Machine-learning estimates, not calculations

## fcc Pt(111) on an antifluorite K₂S(111) substrate
ML-predicted r2SCAN+rVV10 results
remark: this method failed a lab check: work of separation
work of interfacial separation: 0.65 J m⁻²

## ScB₂(101̄1) with an Os(0001) overlayer
ML-predicted r2SCAN+rVV10 results
remark: this method has passed no lab check, and failed one on pairs that react
work of separation (WoS): 4.05 J m⁻²

## α-W(100) on a cubic LaCd(100) substrate
ML-predicted r2SCAN+rVV10 results
work of interfacial separation: 2.83 J m⁻²

## V(110) on B-ended TiB2(0001) (aluminium diboride structure)
ML-predicted r2SCAN+rVV10 results
remark: this method has passed no lab check, and failed one on pairs that react
work of separation (WoS): 7.15 J m⁻²

## perovskite Ti₃AlN(100) on a B2 PrMg(110) substrate
ML-predicted r2SCAN+rVV10 results
work of interfacial separation: 2.04 J m⁻²

## P6/mmm TaB2(10-11) on Pm-3m BaSnO3(100)
ML-predicted r2SCAN+rVV10 results
remark: this method failed a lab check: work of separation
work of interfacial separation: 1.99 J m⁻²

## Fm-3m YB12(100) on I4/mmm NbGa3(112)
ML-predicted r2SCAN+rVV10 results
work of interfacial separation: 3.5 J m⁻²

## Re(0001) on B2O3(01−11) (trigonal boria structure)
ML-predicted r2SCAN+rVV10 results
remark: this method failed a lab check: a work of adhesion's change between two substrates
work of separation (WoS): 0.59 J m⁻²